Ag₄Bi₂MnS₆ [#146] by ML-r2SCAN -> bulk modulus B0 49.7 GPa
Al₂Ta₃ [#139], (102)-oriented surface by ML-r²SCAN+rVV10 -> specific surface energy 2.61 J m-2
copper(111)/lead tungstate (101) interface by ML-r²SCAN+rVV10 with HSE06 band edges -> Schottky barrier height for electrons 1.96 eV
O₂U₂Zr [#139] by ML-r2SCAN -> predicted band-gap energy 0.00 eV
LuAlSiO5 [Pnma] by ML-r2SCAN -> predicted band-gap energy 5.57 eV
junction between germanium and Si₁₋ₓGeₓ (x = 0.96875), strained to GaP (001) by ML-HSE06+SOC (remark: this method failed a lab check) -> CBO (Si₀.₀₃₁₂₅Ge₀.₉₆₈₇₅ relative to Ge) -0.04 eV
amorphous Ge37Sb9Te54 by ML-r²SCAN+D3 (remark: a learned potential made the glass) -> formation energy per atom 0.04 eV/atom
As₄Br₈Cd₂Ge [#4] by ML-HSE06 -> predicted band-gap energy 2.34 eV